Machine-learning estimates, not calculations

Task: estimate the ML-r²SCAN+rVV10 result for a film of CuInTe2 (110) on Si2CN4 (100).
Answer: work of separation 0.51 J m⁻²

Q: What does ML-r²SCAN+rVV10 give for Pm-3m ThTe(110) on Im-3m Ta(100)?
A: The work of separation is 2.73 J m⁻².

Task: estimate the ML-r²SCAN+rVV10 result for Al3Sc(111) on Hf-ended HfB2(0001) (aluminium diboride structure) (remark: this method has passed no lab check, and failed one on pairs that react).
Answer: work of separation 3.65 J m⁻²

Task: estimate the ML-r²SCAN+rVV10 result for a film of Y5Si3 (10-10) on SnSe (010) [Cmcm] (remark: this method failed a lab check: work of separation).
Answer: work of separation 1.81 J m⁻²

Q: What does ML-r²SCAN+rVV10 give for a film of Hf2S (0001) on Tm (10-10)?
A: The work of separation is 3.38 J m⁻².

Q: What does ML-r²SCAN+rVV10 give for R3m NiS(02-21) on Fm-3m LaTe(100)?
A: The work of separation is 1.85 J m⁻².

Task: estimate the ML-r²SCAN+rVV10 result for Ca (111) on a zabuyelite-type Li2CO3 (001) substrate (remark: this method failed a lab check: a work of adhesion's change between two substrates).
Answer: work of separation 0.49 J m⁻²

Task: estimate the ML-r²SCAN+rVV10 result for a film of Au (100) on Ag2F (01-11).
Answer: work of separation 1.75 J m⁻²

Q: What does ML-r²SCAN+rVV10 give for a film of PtCoO2 (01-12) on BaBiO3 (10-1) (remark: this method failed a lab check: work of separation)?
A: The work of separation is 1.67 J m⁻².

Q: What does ML-r²SCAN+rVV10 give for I4/mcm Ta2B(001) on Pm-3n Nb3Au(100)?
A: The work of separation is 4.81 J m⁻².

Task: estimate the ML-r²SCAN+rVV10 result for a film of PdCu3 (110) on GaP (110) (remark: this method failed a lab check: work of separation).
Answer: work of separation 2.22 J m⁻²

Task: estimate the ML-r²SCAN+rVV10 result for a film of InN (11-20) on ZnSe (110).
Answer: work of separation 0.73 J m⁻²

Task: estimate the ML-r²SCAN+rVV10 result for a film of cubic GeTe (110) on BaSnO3 (110).
Answer: work of separation 1.32 J m⁻²

Q: What does ML-r²SCAN+rVV10 give for a film of FeAl6 (100) on InAs (110) (remark: this method failed a lab check: work of separation)?
A: The work of separation is 1.4 J m⁻².

Task: estimate the ML-r²SCAN+rVV10 result for a film of MgCu2 (111) on Cr (111).
Answer: work of separation 3.25 J m⁻²

Q: What does ML-r²SCAN+rVV10 give for a film of In (101) on FeNi3 (111)?
A: The work of separation is 2.54 J m⁻².